A machine-learned model estimated all of the following values to approximate the stated functional; they are not calculations or measurements. Some random noise has been added.

In the case of the O(i)–Ba(Sc) center in cubic Sc2O3, the E_bind (neutral pair from neutral constituents, positive = bound) from surrogate HSE06 hybrid DFT is about 0.5 eV.
We consider a vacancy of In next to Cr on In's site in zinc-blende InP (F-43m), for which the surrogate HSE06 hybrid DFT binding energy (positive if they attract) (between neutral defects) is 0.9 eV.
The surrogate HSE06 hybrid DFT value of the complex binding energy (positive if bound) for neutral defects for Cu on Si's site next to interstitial Li in 4H-SiC (P63mc) is 3.1 eV.
At the surrogate HSE06 hybrid DFT level, the Eb (positive = bound) for neutral pair from neutral constituents for iron replacing cerium complexed with a nitrogen interstitial in fluorite ceric oxide is 2.95 eV.
Note on a vacancy of O next to P on O's site in cubic Sc2O3 (Ia-3): binding energy (positive if they attract) (between neutral defects) with surrogate HSE06 hybrid DFT is 3.85 eV.
Question: For the N–S complex (N(i)–S(O)) in alpha-quartz SiO2 (No. 154), what is the E_bind (neutral pair from neutral constituents, positive if bound) in surrogate HSE06 hybrid DFT? Answer: 0.7 eV.
For a nearest-neighbor Ag_i–Ni_i pair in cubic indium oxide, we find the surrogate HSE06 hybrid DFT pair binding energy (neutral defects, energy cost of separating the pair) to be 0.3 eV.
The surrogate HSE06 hybrid DFT result for the binding energy (positive if they attract) (between neutral defects) of the Ni-O pair (Ni_{Zr}–O_{i}) in zircon (ZrSiO4) is 0.47 eV.
Method: surrogate HSE06 hybrid DFT; property: neutral-pair binding energy; structure: a vacancy on the Mo sublattice and Bi on the S sublattice side by side in 1L-MoS2; value: about 2.32 eV.
Going by surrogate HSE06 hybrid DFT, the binding energy (positive if they attract) (between neutral defects) for the (Te$_\text{O}$ + Cl$_\text{O}$) complex in wurtzite beryllium monoxide (P6$_{3}$mc, hexagonal) should be -1.0 eV.
If you need the binding energy (positive if they attract) (between neutral defects) for the Va_La–S_i complex in hexagonal La2O3 (P-3m1, No. 164), surrogate HSE06 hybrid DFT gives 3.3 eV.
At the surrogate HSE06 hybrid DFT level, the association energy (energy cost of separating the pair) for neutral pair from neutral constituents for B_{i}–Cl_{i} in zinc telluride (ZnTe) (F-43m, #216) is about 3.1 eV.
The association energy (isolated defects minus complex) for neutral defects obtained with surrogate HSE06 hybrid DFT for the (Ge(Cu) + Be(Cu)) complex in cubic Cu2O (Pn-3m, cubic) is 1.1 eV.
For the pair binding energy for neutral pair from neutral constituents (positive = bound) for the Zr_i–Ru_i center in ZnSe, the surrogate HSE06 hybrid DFT value is about 2.62 eV.
Evaluating the Eb (neutral defects, isolated defects minus complex) for the complex formed by B incorporated on the Zr sublattice and vanadium incorporated on the Zr sublattice in zircon-type ZrSiO4 with surrogate HSE06 hybrid DFT gives 5.28 eV.
The short answer is that the surrogate HSE06 hybrid DFT binding energy (positive if they attract) (between neutral defects) for a nearest-neighbor Fe_i–Pd_i pair in ceria (cerium(IV) oxide) is 1.5 eV.
